- Ca8ZrSc3Pt4 (No. 139): ML-r2SCAN elastic constant C12 31 GPa
- Nb3Cu2Zn7 (No. 166): ML-r2SCAN elastic constant C12 95 GPa